Surrogate-model predictions for materials that may not exist:

[ML-r2SCAN] Sc4Ru2In5 (P2_1/c, No. 14): plasma frequency = 3.27 eV